Machine-learning estimates, not calculations

ML-hybrid DFT (HSE06) run on 4H-SiC, barium–vacancy pair moving on the silicon sublattice, neutral charge state finished: migration barrier = 5.55 eV